Within ML-r2SCAN+U, Co<sub>3</sub>B<sub>7</sub>O<sub>13</sub>I in R3c is found to have a m<sub>e</sub>* in the ab plane of 35 m₀.